However they are worded, all statements below give machine-learned estimates of the named method's results, not calculations or measurements. Some random noise has been added.

Question: For the CuAu(101)-on-TaN(110) (rock salt structure) interface carrying O at 0.83 monolayer coverage (remark: this method has passed no lab check, and failed one on pairs that react), what is the relaxed separation work in estimated r2SCAN+rVV10? Answer: about 0.37 J/m2.
The estimated HSE06 number for the trap binding energy (last interstitial only, all species neutral, positive if trapped) of a cluster of three As substituted next to a vacancy in Si (Fd-3m) with one vanadium atom in an interstitial position attached is 2.1 eV.
The estimated HSE06 number for the pair stabilization energy (energy saved by combining two neutral defects into a neutral complex) of Pd substituting for Ge with one Br atom in place of a host Ge atom as its nearest neighbour in SiGe, ordered as zinc blende (the real alloy is random) is about 1.4 eV.
Within the estimated r2SCAN approximation, the relaxed film-substrate work of separation for Al-ended 211 MAX-type Ti2AlC(0001) covered first with Cr impurities at 3.4e14 cm⁻² and then with NiAl(110) (remark: not checked against measurements) takes the value 2.9 J/m2.
Q: What is the estimated r2SCAN+rVV10 relaxed work of adhesion for the Rh(001)-on-zircon-type ZrSiO4(101) interface carrying 1.1e15 atoms/cm² of Si (remark: this method failed a lab check: a work of adhesion's change between two substrates)? A: 1.37 J/m².
For an overlayer of Sb(0001) on B-ended aluminium diboride-type HfB2(0001) with 6.9e14 atoms/cm² of H at the buried interface (remark: not checked against measurements), estimated r2SCAN gives the interfacial work of separation (both surfaces relaxed, impurity retained by the one that binds it more strongly) as about 0.0 J/m².
With the estimated HSE06 functional, the binding energy of the added interstitial for an interstitial Co atom bound to a vacant site bordered by two B in substitutional positions in germanium (remark: all defects neutral) works out to about 3.57 eV.
The estimated r2SCAN number for the relaxed work of separation (cost per unit area of detaching the film, with the impurity on the more favourable face) of Cu3Au(111) deposited over B at a dose of 1.0e15 cm^-2 on tetragonal zirconia-type ZrO2(101) (remark: not checked against measurements) is 1.22 J/m².
The value we adopt for the estimated r2SCAN solute segregation energy (energy with the dopant at its preferred interface site less that with it in the semiconductor) of an interface between LaSi2 (ThSi2 type) and SiGe(001) containing B at an interstitial site (remark: an idealized interface) is about -3.2 eV.
Estimated r2SCAN predicts the impurity-modified work of separation for a film of Cu(111) on Ga2O3(100) (β-gallia structure) with 0.40 ML of O at the interface (remark: not checked against measurements) to be 0.9 J/m2.
For the Se_Si substitutional defect at the interface between ScRh3 and Si(001) (remark: an idealized interface), the interfacial segregation energy expected from estimated r2SCAN is -1.5 eV.
The estimated r2SCAN+rVV10 functional places the relaxed interfacial work of separation for the interface between AgMg(110) and TiSi-ended Ti5Si3(10-11) (Mn5Si3 structure) containing a sheet density of 9.0e14 F atoms per cm² (remark: this method has passed no lab check, and failed one on pairs that react) at 1.3 J/m2.
For a vacancy whose nearest neighbours include one Sn and one Zn in silicon, we find the estimated HSE06 total binding energy (neutral cluster relative to all its separate neutral parts, positive if bound) to be 3.40 eV.
For reference, the estimated r2SCAN relaxed separation energy per unit area for the interface between Sb(0001) and C40-type TaSi2(10-11) containing H at an areal density of 12.2 nm^-2 (remark: not checked against measurements) is about 0.01 J/m².
If you need the pairwise binding energy for a defect pair in SiGe, ordered as zinc blende (the real alloy is random) with interstitial F next to the Br-on-Ge substitution (remark: all defects neutral), estimated HSE06 gives 3.0 eV.
The estimated HSE06 pair binding strength (energy by which the neutral pair lies below its separate neutral constituents) for one Al atom in place of a host Ge atom in the first coordination shell of substitutional N on the Ge site in germanium is 1.50 eV.
Within estimated HSE06, the binding energy (neutral pair relative to its separate neutral parts, positive if bound) for the F_Ge substitutional defect as a nearest neighbour of Zn on the Ge sublattice in SiGe, ordered as zinc blende (the real alloy is random) comes to about 1.1 eV.
